Machine-learning estimates, not calculations

Task: estimate the estimated r2SCAN+rVV10 result for I4/mmm ZrAl3(001) on P4/mmm FePt(100).
Answer: work of separation (WoS) 4.32 J m⁻²

Q: What does estimated r2SCAN+rVV10 give for hexagonal Hf(10$\bar{1}$1) covered by tetragonal V$_3$B$_2$(110)?
A: The work of separation (WoS) is 4.95 J m⁻².

Q: What does estimated r2SCAN+rVV10 give for P3121 GeO2(10-10) on I-42d AgAlTe2(101)?
A: The work of separation (WoS) is 1.72 J m⁻².

Task: estimate the estimated r2SCAN+rVV10 result for β-ZrMo$_2$O$_8$(001) covered by cubic Li$_2$S(110).
Answer: work of separation (WoS) 0.9 J m⁻²

Q: What does estimated r2SCAN+rVV10 give for bcc Cr(111) covered by orthorhombic YGe$_3$(001)?
A: The work of separation (WoS) is 3.21 J m⁻².

Q: What does estimated r2SCAN+rVV10 give for P4/mmm TaRu(111) on Pm-3m NiAl(110)?
A: The work of separation (WoS) is 4.17 J m⁻².

Task: estimate the estimated r2SCAN+rVV10 result for Pm-3m HfRu(100) on I4/mmm Y2BiO2(101).
Answer: work of separation (WoS) 2.18 J m⁻²

Task: estimate the estimated r2SCAN+rVV10 result for tetragonal Bi$_2$O$_2$Se(103) covered by rhombohedral BaTiO$_3$(11$\bar{2}$0).
Answer: work of separation (WoS) 0.95 J m⁻²

Q: What does estimated r2SCAN+rVV10 give for Cmcm Pd3S(110) on I4/mmm Mn2Au(001)?
A: The work of separation (WoS) is 3.38 J m⁻².

Q: What does estimated r2SCAN+rVV10 give for fcc Pt(111) covered by cubic ZrRu(100)?
A: The work of separation (WoS) is 5.57 J m⁻².

Q: What does estimated r2SCAN+rVV10 give for Pnnm NiSb2(101) on Fm-3m K2S(111) (remark: this method failed a lab check: work of separation)?
A: The work of separation (WoS) is 0.39 J m⁻².

Task: estimate the estimated r2SCAN+rVV10 result for Na(110) on CeO2(111) (fluorite structure) (remark: this method failed a lab check: a work of adhesion's change between two substrates).
Answer: interfacial cleavage energy 1.24 J m⁻²

Q: What does estimated r2SCAN+rVV10 give for trigonal SrMg$_2$N$_2$(0001) covered by cubic Li$_2$S(111)?
A: The work of separation (WoS) is 0.64 J m⁻².

Task: estimate the estimated r2SCAN+rVV10 result for hexagonal MnBi(10$\bar{1}$0) covered by cubic TmMg(110).
Answer: work of separation (WoS) 1.8 J m⁻²

Task: estimate the estimated r2SCAN+rVV10 result for P63/mmc NbSe2(0001) on Pmc21 AlInN2(100) [wurtzite (11-20)] (remark: this method failed a lab check: work of separation).
Answer: work of separation (WoS) 0.68 J m⁻²

Task: estimate the estimated r2SCAN+rVV10 result for hexagonal PdTe(10$\bar{1}$0) covered by α-V$_2$C(110).
Answer: work of separation (WoS) 3.48 J m⁻²

Task: estimate the estimated r2SCAN+rVV10 result for TiSi$_2$(010) (Fddd) covered by L12 CuAu$_3$(111).
Answer: work of separation (WoS) 2.81 J m⁻²

Q: What does estimated r2SCAN+rVV10 give for L12 VIr$_3$(100) covered by cubic YIr$_2$(110)?
A: The work of separation (WoS) is 5.11 J m⁻².

Q: What does estimated r2SCAN+rVV10 give for orthorhombic Na$_2$PtO$_2$(010) covered by tetragonal Ta$_3$B$_2$(100) (remark: this method failed a lab check: work of separation)?
A: The work of separation (WoS) is 2 J m⁻².

Q: What does estimated r2SCAN+rVV10 give for cubic CaSe(100) covered by α-SeO$_2$(100)?
A: The work of separation (WoS) is 0.43 J m⁻².

Task: estimate the estimated r2SCAN+rVV10 result for chalcopyrite CaGeN$_2$(110) covered by trigonal CaMg$_2$As$_2$(0001).
Answer: work of separation (WoS) 1.26 J m⁻²

Task: estimate the estimated r2SCAN+rVV10 result for cubic RuAl(110) covered by perovskite Ti$_3$AlC(100).
Answer: work of separation (WoS) 4.27 J m⁻²

Task: estimate the estimated r2SCAN+rVV10 result for B-terminated NbB$_2$(0001) with a CoAl(110) overlayer (remark: this method has passed no lab check, and failed one on pairs that react).
Answer: interfacial cleavage energy 4.02 J m⁻²

Q: What does estimated r2SCAN+rVV10 give for rhombohedral NiS(10$\bar{1}$1) covered by hexagonal Pd$_2$Ge(10$\bar{1}$0)?
A: The work of separation (WoS) is 1.87 J m⁻².